WO3 (tungsten(VI) oxide) (Pnma), As_O defect by an ML model of the study of a defect (r2SCAN, against HSE06's band edges) (remark: further charges may be stable) -> defect formation energy at mid-gap under the most favorable growth conditions -0.04 eV
Sc2Te3 (scandium(III) telluride) (Fddd), Cu_i defect by an ML model of the study of a defect (r2SCAN+rVV10, against HSE06's band edges) (remark: further charges may be stable) -> defect formation energy at mid-gap under the most favorable growth conditions 0.39 eV